Machine-learning estimates, not calculations

{"formula": "Cmcm BaPd(010)/Im-3m V(100) interface", "xc": "ML-r2SCAN+rVV10", "work of separation [J/m2]": 1.62}
{"formula": "Fddd TiSi2(001)/Fm-3m CdO(100) interface", "xc": "ML-r2SCAN+rVV10", "remark": "this method failed a lab check: work of separation", "work of separation [J/m2]": 1.78}
{"formula": "Rh(111) coating on TaSi2(11−21) (C40 type)", "xc": "ML-r2SCAN+rVV10", "remark": "this method has passed no lab check, and failed one on pairs that react", "work of separation [J/m2]": 5.28}
{"formula": "R-3m Sb(0001) on Fm-3m MgSe(100)", "xc": "ML-r2SCAN+rVV10", "remark": "this method failed a lab check: work of separation", "work of separation [J/m2]": 0.37}
{"formula": "Cmcm SrSn(001)/Pm-3m YbHg(100) interface", "xc": "ML-r2SCAN+rVV10", "work of separation [J/m2]": 1.44}
{"formula": "I4/mmm NbGa3(001)/P-43m Cu3TaTe4(100) interface", "xc": "ML-r2SCAN+rVV10", "remark": "this method failed a lab check: work of separation", "work of separation [J/m2]": 0.95}
{"formula": "P6/mmm NbB2(10-11)/F-43m GaP(110) interface", "xc": "ML-r2SCAN+rVV10", "remark": "this method failed a lab check: work of separation", "work of separation [J/m2]": 1.45}
{"formula": "Os(0001) coating on Li2O(111) (antifluorite type)", "xc": "ML-r2SCAN+rVV10", "remark": "this method failed a lab check: a work of adhesion's change between two substrates", "work of separation [J/m2]": 0.84}
{"formula": "P42/mnm MgF2(100)/F-43m SiC(110) interface", "xc": "ML-r2SCAN+rVV10", "work of separation [J/m2]": 0.98}
{"formula": "Fm-3m NbC(100)/R32 Ni3S2(01-12) interface", "xc": "ML-r2SCAN+rVV10", "work of separation [J/m2]": 2.45}
{"formula": "I4/mmm NbGa3(101)/C2/m Nb2Se(001) interface", "xc": "ML-r2SCAN+rVV10", "work of separation [J/m2]": 1.63}
{"formula": "P4/mcc NbTe4(100) on Fm-3m Mg2Ge(110)", "xc": "ML-r2SCAN+rVV10", "remark": "this method failed a lab check: work of separation", "work of separation [J/m2]": 0.9}